Output of a DFT surrogate for real and hypothetical materials (not simulated directly)

Q: What does ML-r2SCAN+rVV10 give for the (110) surface of K2Sb4Se7 (C2/c)?
A: The ionization energy is 4.79 eV.

Q: What does ML-r2SCAN meta-GGA give for the (130) surface of Na2AuAs (Cmcm)?
A: The ionization energy is 3.37 eV.

Task: estimate the ML-r2SCAN meta-GGA result for the (103) facet of tetragonal Ce$_{2}$Se$_{2}$Te (I4/mmm).
Answer: ionization energy 3.97 eV

Task: estimate the ML-r2SCAN+rVV10 result for the (001) facet of triclinic Al$_{2}$Ge$_{4}$O$_{11}$ (P$\bar{1}$).
Answer: ionization energy 7.64 eV

Q: What does ML-r2SCAN meta-GGA give for the (001) facet of triclinic Mo$_{4}$O$_{15}$Pr$_{2}$ (P$\bar{1}$) (remark: 4f levels left out)?
A: The ionization energy is 8.28 eV.

Task: estimate the ML-r2SCAN+rVV10 result for the (10$\bar{1}$0) facet of trigonal F$_{6}$H$_{6}$O$_{2}$Ru (P321).
Answer: ionization energy 6.26 eV

Task: estimate the ML-r2SCAN+rVV10 result for the (001) facet of monoclinic CsLaS$_{4}$Si (P2$_{1}$/m).
Answer: ionization energy 3.96 eV

Q: What does ML-r2SCAN meta-GGA give for the (0001) surface of Rb2Nb4Mo2O17 (P-3m1)?
A: The ionization energy is 6.56 eV.

Q: What does ML-r2SCAN meta-GGA give for the (001) facet of tetragonal CdGd$_{2}$NaO$_{8}$ScSn (P$\bar{4}$2$_{1}$m)?
A: The ionization energy is 4.56 eV.

Q: What does ML-r2SCAN+rVV10 give for the (001) facet of tetragonal CaCuFSe (P4/nmm)?
A: The ionization energy is 4.80 eV.

Q: What does ML-r2SCAN meta-GGA give for Y₂RaO₄ (100) (Fd-3m, no. 227)?
A: The ionization energy is 4.03 eV.

Q: What does ML-r2SCAN meta-GGA give for the (10-11) surface of YNb2Te2O10F5 (P3m1)?
A: The ionization energy is 8.02 eV.

Q: What does ML-r2SCAN meta-GGA give for the (101) facet of orthorhombic BaCa$_{5}$Cu$_{2}$O$_{8}$ (Cmmm)?
A: The ionization energy is 3.56 eV.

Task: estimate the ML-r2SCAN meta-GGA result for the (001) surface of SrZn2N2 (Pnma).
Answer: ionization energy 3.09 eV

Task: estimate the ML-r2SCAN meta-GGA result for the (010) facet of monoclinic lanthanum diphosphide (Cc).
Answer: ionization energy 3.50 eV

Q: What does ML-r2SCAN+rVV10 give for the (001) facet of triclinic Ba$_{11}$Hf$_{5}$S$_{23}$ (P$\bar{1}$)?
A: The ionization energy is 3.88 eV.

Task: estimate the ML-r2SCAN meta-GGA result for the (100) facet of orthorhombic BaS$_{4}$Sc$_{2}$ (Pnma).
Answer: ionization energy 4.50 eV

Q: What does ML-r2SCAN meta-GGA give for the (010) surface of Zn6Fe2S2O7 (Cmm2)?
A: The ionization energy is 5.79 eV.

Q: What does ML-r2SCAN meta-GGA give for the (010) facet of orthorhombic AsCd$_{4}$Cl$_{5}$ (Cmmm)?
A: The ionization energy is 5.89 eV.

Task: estimate the ML-r2SCAN meta-GGA result for the (011) facet of orthorhombic CsK$_{7}$S$_{8}$Sn$_{2}$ (Pnma).
Answer: ionization energy 4.06 eV

Task: estimate the ML-r2SCAN meta-GGA result for the (10$\bar{1}$) facet of triclinic Mn$_{3}$O$_{6}$Sc (P1).
Answer: ionization energy 4.92 eV

Task: estimate the ML-r2SCAN meta-GGA result for the (010) surface of CuMgScTe3 (Cm).
Answer: ionization energy 5.15 eV

Task: estimate the ML-r2SCAN+rVV10 result for the (101) facet of tetragonal BeCl$_{4}$Cu$_{2}$ (I$\bar{4}$2m).
Answer: ionization energy 5.64 eV

Task: estimate the ML-r2SCAN meta-GGA result for the (10$\bar{1}$1) facet of trigonal O$_{6}$RaRu$_{2}$ (P$\bar{3}$1m).
Answer: ionization energy 5.21 eV